Predictions of a model fitted to DFT for possibly hypothetical materials (not first-principles results).

formula, method, remark, ideal work of separation (W_sep) [J m-2]
Ir (110) (Fm-3m) on top of CaAgAs (10-10) (P-62m), ML-r2SCAN+rVV10, this method failed a lab check, 3.3
SnS2 (0001) (P-3m1) on top of Sb2TeSe2 (0001) (R3m), ML-r2SCAN+rVV10, this method failed a lab check, 0.2
Ag3Sn (021) (Pmmn) on top of CuTe (001) (Pmmn), ML-r2SCAN+rVV10, this method failed a lab check, 0.6
"Ca3BiN (110) (Pm-3m) on top of BaSnO3 (110) (Pm-3m), coincidence cell 2", ML-r2SCAN+rVV10, this method failed a lab check, 1.4